{"compound": "C2/m NbAs2(10-1) on I4/mmm K2UO4(001)", "method": "ML-r²SCAN+rVV10", "d_min (film–substrate) [Å]": 2.74}
{"compound": "Hf5NbCr2", "space_group": "I4/mcm", "method": "ML-r2SCAN", "modulus of the electron spin polarization P(E_F) [%]": 0.3}
{"compound": "glassy Ti0.7Zn0.14Ta0.1Al0.06O1.88", "method": "ML-r²SCAN+rVV10", "remark": "a learned potential made the glass", "bond length averaged over all bonds [Å]": 1.946}
{"compound": "ScHf5C6", "space_group": "C2/m", "method": "ML-r2SCAN", "interband ε_2 at 2 eV": 12.9}
{"compound": "Sc6ZnAu5", "space_group": "Immm", "method": "ML-r2SCAN", "absorption cross section per unit volume of a small sphere in water from 400 to 700 nm [μm²/μm³]": 23.6}
{"compound": "Y9Bi2BO18", "space_group": "Pba2", "method": "ML-r²SCAN+U", "largest longitudinal open-circuit electric field per unit uniaxial stress [mV m/N]": 55}
{"compound": "LaMgAg2Zn", "space_group": "I-4m2", "method": "ML-r2SCAN", "interband ε_2 at 0.5 eV": 85}
{"compound": "Ti4Pd4Zn", "space_group": "I4/mmm", "method": "ML-r2SCAN", "interband ε_2 at 3 eV": 17.4}
{"compound": "C8H8Br2O", "space_group": "P21", "method": "ML-r²SCAN+rVV10", "cell volume per atom [Å³/atom]": 11.1}
{"compound": "Sc3Ta3Sb2P6", "space_group": "R-3m", "method": "ML-r2SCAN", "luminous transmittance of a 10 nm thick film [%]": 28.0}
{"compound": "VMn5Bi2", "space_group": "R-3m", "method": "ML-r2SCAN", "modulus of hydrostatic compression [GPa]": 60}
{"compound": "Pt2Si(112) deposited on Mg3Sb2(0001)", "method": "ML-r²SCAN+rVV10 with HSE06 band edges", "remark": "this method failed a lab check", "p-type Schottky barrier height [eV]": 0.32}